Machine-learning estimates, not calculations

* Fm-3m ScB12(110) on Pm-3m BaSnO3(110): ML-r2SCAN+rVV10 (remark: this method failed a lab check: work of separation) work of separation 3.21 J m-2
* Hf5Si3(10-10) [P6_3/mcm]/NaRhO2(0001) [R-3m] interface: ML-r2SCAN+rVV10 (remark: this method failed a lab check: work of separation) work of separation 0.86 J m-2
* SrBi2O4(100) [C2/m]/thorium(IV) phosphide (110) [I-43d] interface: ML-r2SCAN+rVV10 work of separation 0.76 J m-2
* niobium-germanium(100) [Pm-3n]/gallium arsenide (100) [F-43m] interface: ML-r2SCAN+rVV10 (remark: this method failed a lab check: work of separation) work of separation 2.74 J m-2
* calcium peroxide (001) [I4/mmm]/CdZnTe2(001) [P-4m2] [zincblende (100)] interface: ML-r2SCAN+rVV10 work of separation 0.38 J m-2
* gallium(III) selenide (010) [Cc]/HgCdTe2(100) [P-4m2] [zincblende (110)] interface: ML-r2SCAN+rVV10 work of separation 0.38 J m-2
* CuPd(110) on BiOCl(001) (matlockite structure): ML-r2SCAN+rVV10 (remark: this method failed a lab check: a work of adhesion's change between two substrates) work of separation 0.62 J m-2
* Zr5Si3(0001) [P6_3/mcm]/lanthanum oxide (0001) [P-3m1] interface: ML-r2SCAN+rVV10 (remark: this method failed a lab check: work of separation) work of separation 1.81 J m-2